TiNb2Ir3 in Cmmm | ML-r²SCAN | DOS at the Fermi level: 0.75 per eV per atom
Ca3FeRhO7 in I4mm | ML-r2SCAN+U | DOS at the Fermi level: 0.182 per eV per atom
NiAu9Cu2 in P4/mmm | ML-r²SCAN | DOS at the Fermi level: 0.354 per eV per atom
Y3Sc2Rh2CuAl in Amm2 | ML-r²SCAN | DOS at the Fermi level: 0.78 per eV per atom
BaRh3As2 in C2/m | ML-r²SCAN | DOS at the Fermi level: 0.499 per eV per atom
Ba2GeBiIr4Pd2 in P4/mmm | ML-r²SCAN | DOS at the Fermi level: 0.521 per eV per atom
SrYNiSe3 in Cmcm | ML-r2SCAN+rVV10 | DOS at the Fermi level: 0.274 per eV per atom
YZr2Pd4In in R-3m | ML-r²SCAN | DOS at the Fermi level: 0.619 per eV per atom